Approximate values from a learned model for known or invented materials (not first-principles results):

| crystal | space group | case | theory | remark | result |
|---|---|---|---|---|---|
| RbPbLaF6 | No. 44 | - | ML-r2SCAN+U | - | bulk elastic modulus 61 GPa |
| SrGa2Ge2O8 | P21/c | Sb on Ge's site | ML-r2SCAN with HSE06 band edges | further charges may be stable | (0/-1) thermodynamic transition level above the valence band edge 3.82 eV |
| CsOH·3H2O | No. 14 | fluorine dopant on an oxygen site, in the growth environment that most promotes this defect | ML-r2SCAN+rVV10 with HSE06 band edges | further charges may be stable | ΔHf (EF = E_VBM + Eg/2) 0.44 eV |
| TiRuB | Pnma | (001) surface | ML-r²SCAN | - | surface energy σ 2.88 J m⁻² |
| amorphous Si26.8Al14.4O25.9N32.9 | - | - | ML-r2SCAN+rVV10 | a learned potential made the glass | formation energy -1.92 eV/atom |
| RuSc8 | No. 139 | (411) surface plane | ML-r²SCAN | - | surface energy σ 1.23 J m⁻² |
| HfO2–Sb3Sr interface | - | - | ML-r²SCAN | a learned potential made the glass; this method failed a lab check | effective work function (EWF) 3.66 eV |
| amorphous tin-gallium-antimony-tellurium (34 at.% Sn, 30 at.% Ga, 30 at.% Sb and 6 at.% Te) | - | - | ML-r2SCAN with HSE06's shift | a learned potential made the glass; this method failed a lab check | predicted Tauc-plot optical bandgap 0.27 eV |